Rough figures, taken from calculations and perturbed at random

Compound	Space group	Case	Functional	Remark	Result
2H-MoS2	P63/mmc	W on Mo's site next to interstitial H	approximate HSE06	-	transition level ε(+1/0) measured from the VBM 0.63 eV
monoclinic ZrO2	P21/c	F on O's site next to Sr on Zr's site	approximate HSE06	the host may rearrange around F_O–Sr_Zr(+1)	transition level ε(+1/−1) measured from the VBM 1.4 eV
4H-carborundum	P63mc	phosphorus-fluorine pair (P(C)–F(C))	approximate HSE06	at or just beyond a band edge in HSE06	transition level ε(0/−1) measured from the VBM 3.52 eV
theta-Al2O3	C2/m	F on O's site next to Hf on Al's site	approximate HSE06	-	transition level ε(+2/0) measured from the VBM 5.03 eV
monoclinic hafnium(IV) oxide	P21/c	copper-nitrogen pair (Cu(i)–N(O))	approximate HSE06	the host may rearrange around N_O–Cu_i(-2)	transition level ε(0/−2) measured from the VBM 5.04 eV
zinc-blende InP	F-43m	C on P's site next to Zn on In's site	approximate HSE06	C_P–Zn_In(+3) has rearranged away from the named sites; C_P–Zn_In(+2) can rearrange into a lower defect; the host may rearrange around C_P–Zn_In(+2); at or just beyond a band edge in HSE06	transition level ε(+3/+2) measured from the VBM -0.34 eV
HfZrO4	Pc	Ga on Hf's site next to Si on Hf's site, an ordered alloy	approximate HSE06	some electrons of Ga_Hf–Si_Hf(-3) may be the host's own	transition level ε(−1/−3) measured from the VBM 5.09 eV
β-trisilicon tetranitride	P63/m	magnesium-boron pair (Mg(Si)–B(Si))	approximate HSE06	-	transition level ε(−2/−3) measured from the VBM 2.79 eV
wurtzite zinc monoxide	-	lithium-lithium pair (Li(Zn)–Li(Zn))	approximate HSE06	-	transition level ε(−1/−2) measured from the VBM 1.32 eV
h-BN	P63/mmc	Be on B's site next to C on N's site	approximate HSE06	-	transition level ε(−1/−2) measured from the VBM 3.88 eV
α-quartz silicon(IV) oxide	P3221	phosphorus-boron pair (P(Si)–B(Si))	approximate HSE06	-	transition level ε(+1/0) measured from the VBM 0.27 eV
sphalerite zinc telluride	-	vacancy-aluminum pair (Vac(Te)–Al(Zn))	approximate HSE06	Al_Zn–v_Te can rearrange into a lower defect	transition level ε(+3/+1) measured from the VBM 0 eV
rhombohedral lanthanum aluminium oxide	-	nitrogen on the oxygen site	approximate HSE06	-	transition level ε(+4/+3) measured from the VBM 0.35 eV
c-diindium trioxide	-	sulfur on the oxygen site	approximate HSE06	-	transition level ε(+2/0) measured from the VBM 1.27 eV
zinc-blende SiGe	-	vacancy-arsenic pair (Vac(Si)–As(Si)), ordered alloy phase	approximate HSE06	As_Si–v_Si(+1) can rearrange into a lower defect; at or just beyond a band edge in HSE06	transition level ε(+2/+1) measured from the VBM 0.27 eV
rock-salt magnesium monoxide	-	sodium-nitrogen pair (Na(Mg)–N(O))	approximate HSE06	-	transition level ε(+3/0) measured from the VBM 1.12 eV
A-lanthanum sesquioxide	-	vacancy-hafnium pair (Vac(O)–Hf(La))	approximate HSE06	-	transition level ε(−2/−3) measured from the VBM 4.95 eV
diamond cubic elemental silicon	-	nitrogen-sulfur pair (N(i)–S(Si))	approximate HSE06	at or just beyond a band edge in HSE06	transition level ε(0/−1) measured from the VBM 1.36 eV
2H-tungsten(IV) sulfide	P63/mmc	rhenium-oxygen pair (Re(W)–O(S))	approximate HSE06	-	transition level ε(+1/0) measured from the VBM 1.44 eV
carbon (C)	Fd-3m	tin-phosphorus pair (Sn(C)–P(C))	approximate HSE06	P_C–Sn_C(-1) may not be converged	transition level ε(+1/−1) measured from the VBM 4.15 eV
anatase titanium(IV) oxide	-	yttrium-yttrium pair (Y(Ti)–Y(Ti))	approximate HSE06	-	transition level ε(0/−1) measured from the VBM 1.08 eV
cubic gallium monoarsenide	-	hydrogen-indium pair (H(i)–In(Ga))	approximate HSE06	-	transition level ε(+1/−1) measured from the VBM 0.82 eV
rutile GeO2	P42/mnm	As on Ge's site next to N on O's site	approximate HSE06	-	transition level ε(+1/0) measured from the VBM 1.63 eV
InGaZnO4	P2/m	W on In's site next to a vacancy of Zn, an ordered alloy	approximate HSE06	-	transition level ε(+1/0) measured from the VBM 2.74 eV